Estimates, from a fitted model

For each compound: ML-estimated volume per atom [Å³/atom]; ML-estimated enthalpy of formation [eV/atom]
Ni3Th (P6_3/mmc) = 15.45 -0.40
Li4CaU2.94S0.06O12 = 12.25 -3.1
CuUKTe3 = 31.4 -0.9
Pu2Se4Br2O11 = 17.19 -1.7
UBIO5 (Pnma) = 17.04 -2.5
VGa5U = 17.55 -0.32
U2Cs2Se3O23 = 18.75 -1.2
RbTlUS3 = 28.9 -1.5
AuTh (Pm-3m) = 25.0 -0.69
KU2NaH4N2O6 = 13.07 -1.9